Crystal; Functional; Bulk modulus [GPa]
spinel MgIn2Se4; ML-r2SCAN+U; 59